ML-HSE06 + spin-orbit coupling predicts that Al0.9375Ga0.0625Sb/In0.4375Al0.5625As0.75P0.25 on Al0.5625Ga0.4375Sb(001) (remark: this method failed a lab check) has a barrier height for holes going from Al₀.₉₃₇₅Ga₀.₀₆₂₅Sb to In₀.₄₃₇₅Al₀.₅₆₂₅As₀.₇₅P₀.₂₅ of 0.31 eV.
ML-HSE06 + spin-orbit coupling predicts that Zn0.3125Mg0.6875S/In0.5625Ga0.4375As0.375P0.625 on GaAs(001) (remark: this method failed a lab check) has a barrier height for holes going from Zn₀.₃₁₂₅Mg₀.₆₈₇₅S to In₀.₅₆₂₅Ga₀.₄₃₇₅As₀.₃₇₅P₀.₆₂₅ of -1.98 eV.
ML-HSE06 + spin-orbit coupling gives the In₀.₅₆₂₅Al₀.₀₆₂₅Ga₀.₃₇₅As/In₀.₃₁₂₅Al₀.₆₈₇₅As heterojunction on a (001) GaAs substrate (remark: this method failed a lab check) a barrier height for holes going from In₀.₅₆₂₅Al₀.₀₆₂₅Ga₀.₃₇₅As to In₀.₃₁₂₅Al₀.₆₈₇₅As of 0.40 eV.
ML-HSE06 + spin-orbit coupling predicts that AlAs/Si0.03125Ge0.96875 on InP(001) (remark: this method failed a lab check) has a barrier height for holes going from AlAs to Si₀.₀₃₁₂₅Ge₀.₉₆₈₇₅ of -1.12 eV.
ML-HSE06 + spin-orbit coupling gives the In₀.₁₂₅Al₀.₁₈₇₅Ga₀.₆₈₇₅As₀.₅Sb₀.₅/In₀.₃₁₂₅Ga₀.₆₈₇₅As₀.₁₈₇₅Sb₀.₈₁₂₅ heterojunction on a (110) In₀.₇₅Ga₀.₂₅As substrate (remark: this method failed a lab check) a barrier height for holes going from In₀.₁₂₅Al₀.₁₈₇₅Ga₀.₆₈₇₅As₀.₅Sb₀.₅ to In₀.₃₁₂₅Ga₀.₆₈₇₅As₀.₁₈₇₅Sb₀.₈₁₂₅ of -0.46 eV.
ML-HSE06 + spin-orbit coupling gives In0.625Al0.375As0.8125P0.1875/In0.0625Al0.9375As0.9375P0.0625 on GaAs(001) (remark: this method failed a lab check) a barrier height for holes going from In₀.₆₂₅Al₀.₃₇₅As₀.₈₁₂₅P₀.₁₈₇₅ to In₀.₀₆₂₅Al₀.₉₃₇₅As₀.₉₃₇₅P₀.₀₆₂₅ of 0.44 eV.
ML-HSE06 + spin-orbit coupling gives the Si₀.₆₈₇₅Ge₀.₃₁₂₅/In₀.₁₂₅Al₀.₈₇₅P heterojunction on a (110) GaAs substrate (remark: this method failed a lab check) a barrier height for holes going from Si₀.₆₈₇₅Ge₀.₃₁₂₅ to In₀.₁₂₅Al₀.₈₇₅P of 0.97 eV.
ML-HSE06 + spin-orbit coupling gives the AlAs₀.₅Sb₀.₅/Zn₀.₄₃₇₅Cd₀.₁₈₇₅Mg₀.₃₇₅Se heterojunction on a (001) InP substrate (remark: this method failed a lab check) a barrier height for holes going from AlAs₀.₅Sb₀.₅ to Zn₀.₄₃₇₅Cd₀.₁₈₇₅Mg₀.₃₇₅Se of 1.31 eV.
ML-HSE06 + spin-orbit coupling predicts that Al0.25Ga0.75N/Cd0.1875Zn0.8125O on ZnO(0001) (remark: this method failed a lab check) has a barrier height for holes going from Al₀.₂₅Ga₀.₇₅N to Cd₀.₁₈₇₅Zn₀.₈₁₂₅O of -0.25 eV.
ML-HSE06 + spin-orbit coupling predicts that the In₀.₅Ga₀.₅As/In₀.₅Al₀.₅As heterojunction on a (110) Ge substrate (remark: this method failed a lab check) has a barrier height for holes going from In₀.₅Ga₀.₅As to In₀.₅Al₀.₅As of 0.29 eV.
ML-HSE06 + spin-orbit coupling predicts that the Hg₀.₆₈₇₅Mg₀.₃₁₂₅Te/Hg₀.₆₈₇₅Cd₀.₃₁₂₅S₀.₀₆₂₅Te₀.₉₃₇₅ heterojunction on a (110) In₀.₇₅Al₀.₂₅Sb substrate (remark: this method failed a lab check) has a barrier height for holes going from Hg₀.₆₈₇₅Mg₀.₃₁₂₅Te to Hg₀.₆₈₇₅Cd₀.₃₁₂₅S₀.₀₆₂₅Te₀.₉₃₇₅ of -0.15 eV.
ML-HSE06 + spin-orbit coupling gives In0.75Ga0.25P/In0.25Al0.75As0.5Sb0.5 on ZnTe(110) (remark: this method failed a lab check) a barrier height for holes going from In₀.₇₅Ga₀.₂₅P to In₀.₂₅Al₀.₇₅As₀.₅Sb₀.₅ of -0.31 eV.
ML-HSE06 + spin-orbit coupling predicts that the Si₀.₀₆₂₅Ge₀.₉₃₇₅/InP heterojunction on a (001) InP substrate (remark: this method failed a lab check) has a barrier height for holes going from Si₀.₀₆₂₅Ge₀.₉₃₇₅ to InP of 1.03 eV.
ML-HSE06 + spin-orbit coupling predicts that the MgSe/Hg₀.₃₇₅Cd₀.₆₂₅S₀.₂₅Te₀.₇₅ heterojunction on a (001) Hg₀.₃₇₅Cd₀.₆₂₅Te substrate (remark: this method failed a lab check) has a barrier height for holes going from MgSe to Hg₀.₃₇₅Cd₀.₆₂₅S₀.₂₅Te₀.₇₅ of -1.21 eV.
ML-HSE06 + spin-orbit coupling predicts that the In₀.₃₁₂₅Ga₀.₆₈₇₅As/Al₀.₆₈₇₅Ga₀.₃₁₂₅As₀.₄₃₇₅Sb₀.₅₆₂₅ heterojunction on a (001) InP substrate (remark: this method failed a lab check) has a barrier height for holes going from In₀.₃₁₂₅Ga₀.₆₈₇₅As to Al₀.₆₈₇₅Ga₀.₃₁₂₅As₀.₄₃₇₅Sb₀.₅₆₂₅ of -0.09 eV.
ML-HSE06 + spin-orbit coupling gives the Al₀.₀₆₂₅Ga₀.₉₃₇₅As₀.₉₃₇₅Sb₀.₀₆₂₅/GaAs₀.₆₂₅P₀.₃₇₅ heterojunction on a (001) GaP substrate (remark: this method failed a lab check) a barrier height for holes going from Al₀.₀₆₂₅Ga₀.₉₃₇₅As₀.₉₃₇₅Sb₀.₀₆₂₅ to GaAs₀.₆₂₅P₀.₃₇₅ of 0.33 eV.
ML-HSE06 + spin-orbit coupling predicts that the Al₀.₇₅Ga₀.₂₅As₀.₅₆₂₅P₀.₄₃₇₅/Al₀.₇₅Ga₀.₂₅As heterojunction on a (001) GaAs substrate (remark: this method failed a lab check) has a barrier height for holes going from Al₀.₇₅Ga₀.₂₅As₀.₅₆₂₅P₀.₄₃₇₅ to Al₀.₇₅Ga₀.₂₅As of -0.15 eV.
ML-HSE06 + spin-orbit coupling gives the InP/In₀.₁₂₅Al₀.₈₇₅Sb heterojunction on a (001) InP substrate (remark: this method failed a lab check) a barrier height for holes going from InP to In₀.₁₂₅Al₀.₈₇₅Sb of -1.00 eV.
ML-HSE06 + spin-orbit coupling gives the Zn₀.₄₃₇₅Cd₀.₅₆₂₅Se/In₀.₁₈₇₅Al₀.₈₁₂₅As₀.₅₆₂₅Sb₀.₄₃₇₅ heterojunction on a (110) GaSb substrate (remark: this method failed a lab check) a barrier height for holes going from Zn₀.₄₃₇₅Cd₀.₅₆₂₅Se to In₀.₁₈₇₅Al₀.₈₁₂₅As₀.₅₆₂₅Sb₀.₄₃₇₅ of -0.94 eV.
ML-HSE06 + spin-orbit coupling predicts that CdS/CdSe on InP(001) (remark: this method failed a lab check) has a barrier height for holes going from CdS to CdSe of -0.65 eV.
ML-HSE06 + spin-orbit coupling gives the In₀.₅₆₂₅Al₀.₁₂₅Ga₀.₃₁₂₅As/AlAs₀.₈₁₂₅Sb₀.₁₈₇₅ heterojunction on a (001) InP substrate (remark: this method failed a lab check) a barrier height for holes going from In₀.₅₆₂₅Al₀.₁₂₅Ga₀.₃₁₂₅As to AlAs₀.₈₁₂₅Sb₀.₁₈₇₅ of 0.15 eV.
ML-HSE06 + spin-orbit coupling predicts that the In₀.₅₆₂₅Ga₀.₄₃₇₅As₀.₃₁₂₅P₀.₆₈₇₅/In₀.₀₆₂₅Ga₀.₉₃₇₅As₀.₆₈₇₅Sb₀.₃₁₂₅ heterojunction on a (110) GaAs substrate (remark: this method failed a lab check) has a barrier height for holes going from In₀.₅₆₂₅Ga₀.₄₃₇₅As₀.₃₁₂₅P₀.₆₈₇₅ to In₀.₀₆₂₅Ga₀.₉₃₇₅As₀.₆₈₇₅Sb₀.₃₁₂₅ of -0.69 eV.
ML-HSE06 + spin-orbit coupling gives the ZnTe/In₀.₁₈₇₅Al₀.₇₅Ga₀.₀₆₂₅As₀.₈₇₅Sb₀.₁₂₅ heterojunction on a (001) InP substrate (remark: this method failed a lab check) a barrier height for holes going from ZnTe to In₀.₁₈₇₅Al₀.₇₅Ga₀.₀₆₂₅As₀.₈₇₅Sb₀.₁₂₅ of 0.25 eV.
ML-HSE06 + spin-orbit coupling gives Ge/Al0.625Ga0.375As0.5P0.5 on GaAs(110) (remark: this method failed a lab check) a barrier height for holes going from Ge to Al₀.₆₂₅Ga₀.₃₇₅As₀.₅P₀.₅ of 1.18 eV.